Machine-learning estimates, not calculations

## monoclinic Ga2O3, pair made of magnesium substituting for gallium and strontium substituting for gallium
estimated hybrid DFT (HSE06) results
binding energy (positive if they attract) (Fermi level at mid-gap): -0.4 eV

## GaAs, pair made of hafnium substituting for gallium and interstitial hydrogen
surrogate hybrid DFT (HSE06) results
binding energy (positive if they attract) (between neutral defects): 1.74 eV

## 4H-SiC, pair made of magnesium substituting for silicon and antisite silicon on the carbon sublattice
ML-estimated hybrid DFT (HSE06) results
remark: shallow levels aren't counted
transition level above valence band (+2/0): 0.92 eV

## theta-Al2O3, pair made of gallium substituting for aluminum and interstitial lithium
surrogate hybrid DFT (HSE06) results
binding energy (positive if they attract) (Fermi level at the conduction band's bottom): 0.88 eV

## monoclinic HfO2 [P21/c], B on Hf's site next to W on Hf's site
ML-estimated hybrid DFT (HSE06) results
binding energy (positive if they attract) (B_Hf(-2) + W_Hf(-1) → B_Hf–W_Hf(-3)): 0.13 eV

## GaN, pair made of interstitial carbon and interstitial lithium
surrogate hybrid DFT (HSE06) results
binding energy (positive if they attract) (between neutral defects): 1.49 eV

## HfZrO4 [Pc], Zn on Hf's site next to interstitial Co, an ordered alloy
ML-estimated hybrid DFT (HSE06) results
binding energy (positive if they attract) (Zn_Hf(-2) + Co_i(0) → Zn_Hf–Co_i(-2)): 0.74 eV

## cubic In2O3, pair made of beryllium substituting for indium and gallium substituting for indium
ML-estimated hybrid DFT (HSE06) results
binding energy (positive if they attract) (Be_In(+1) + Ga_In(0) → Be_In–Ga_In(+1)): 0.23 eV

## Si, pair made of substitutional bismuth and interstitial vanadium
estimated hybrid DFT (HSE06) results
remark: shallow levels aren't counted
transition level above valence band (+2/+1): 0.57 eV

## monoclinic InGaZnO4 [P2/m], pair made of cadmium substituting for zinc and interstitial iron, ordered alloy structure
ML-hybrid DFT (HSE06) results
binding energy (positive if they attract) (Fermi level at mid-gap): 0.17 eV

## ZnO, pair made of nitrogen substituting for oxygen and sulfur substituting for oxygen
surrogate hybrid DFT (HSE06) results
binding energy (positive if they attract) (between neutral defects): 0.19 eV

## rutile GeO2 [P42/mnm], Cd on Ge's site next to Ga on O's site
ML-estimated hybrid DFT (HSE06) results
remark: shallow levels aren't counted
transition level above valence band (+1/-1): 2.76 eV

## monoclinic ZrO2 [P2_1/c], pair made of an oxygen-site vacancy and interstitial beryllium
ML-predicted hybrid DFT (HSE06) results
binding energy (positive if they attract) (v_O(-1) + Be_i(0) → v_O–Be_i(-1)): 1.22 eV

## low quartz (SiO2), pair made of sulfur substituting for oxygen and strontium substituting for silicon
ML-hybrid DFT (HSE06) results
remark: shallow levels aren't counted
transition level above valence band (+2/+1): 1.69 eV

## beta-Si3N4 [P6_3/m], pair made of gallium substituting for silicon and a silicon-site vacancy
ML-hybrid DFT (HSE06) results
remark: shallow levels aren't counted
transition level above valence band (-1/-2): 1.7 eV

## hexagonal La2O3 [P-3m1], Hf on La's site next to interstitial Cu
estimated hybrid DFT (HSE06) results
remark: shallow levels aren't counted
transition level above valence band (+3/+2): 1.84 eV

## cubic C [Fd-3m], pair made of substitutional chromium and interstitial hydrogen
ML-hybrid DFT (HSE06) results
binding energy (positive if they attract) (Cr_C(0) + H_i(0) → Cr_C–H_i(0)): 1.46 eV

## wurtzite BeO [P63mc], Ca on Be's site next to Y on Be's site
estimated hybrid DFT (HSE06) results
binding energy (positive if they attract) (Ca_Be(0) + Y_Be(+1) → Ca_Be–Y_Be(+1)): 0.21 eV

## InP, pair made of beryllium substituting for indium and silicon substituting for phosphorus
ML-predicted hybrid DFT (HSE06) results
binding energy (positive if they attract) (Be_In(-1) + Si_P(-1) + 3 h⁺ → Be_In–Si_P(+1)): 0.49 eV

## AlN, pair made of zirconium substituting for aluminum and interstitial vanadium
ML-estimated hybrid DFT (HSE06) results
remark: shallow levels aren't counted
transition level above valence band (+2/+1): 3.3 eV

## cubic BN [F-43m], pair made of phosphorus substituting for nitrogen and interstitial hydrogen
surrogate hybrid DFT (HSE06) results
binding energy (positive if they attract) (between neutral defects): 0.17 eV

## CdTe, pair made of bromine substituting for tellurium and phosphorus substituting for tellurium
estimated hybrid DFT (HSE06) results
binding energy (positive if they attract) (Fermi level at the conduction band's bottom): 0.38 eV

## Ge, pair made of substitutional bismuth and interstitial beryllium
ML-hybrid DFT (HSE06) results
binding energy (positive if they attract) (Fermi level at the valence band's top): -0.33 eV

## 2H-WS2, pair made of tantalum substituting for tungsten and tantalum substituting for tungsten
ML-estimated hybrid DFT (HSE06) results
binding energy (positive if they attract) (Fermi level at the valence band's top): -0.63 eV